Learned estimates of DFT results for known or invented materials (not calculations)

With ML-HSE06+SOC, we obtain for the Al0.0625Ga0.9375As0.0625Sb0.9375/AlAsSb (Sb content 75%) heterojunction on a (001) InP substrate (remark: this method failed a lab check) a conduction-band offset (AlAs0.25Sb0.75 minus Al0.0625Ga0.9375As0.0625Sb0.9375) of 0.0 eV.
With ML-HSE06+SOC, we obtain for the InAlN (In content 25%)/InGaN (In content 31.25%) heterojunction on a (0001) GaN substrate (remark: this method failed a lab check) a conduction-band offset (In0.3125Ga0.6875N minus In0.25Al0.75N) of -0.9 eV.
With ML-HSE06+SOC, we obtain for the AlInP (Al content 25%)/AlGaN (Al content 18.75%) heterojunction on a (0001) GaN substrate (remark: this method failed a lab check) a conduction-band offset (Al0.1875Ga0.8125N minus Al0.25In0.75P) of 0.2 eV.
Calculations on the Al0.75Ga0.25As0.4375P0.5625/In0.5625Ga0.4375As0.0625P0.9375 heterojunction on a (001) AlP0.1875Sb0.8125 substrate with ML-HSE06+SOC (remark: this method failed a lab check) yield a conduction-band offset (In0.5625Ga0.4375As0.0625P0.9375 minus Al0.75Ga0.25As0.4375P0.5625) of -0.1 eV.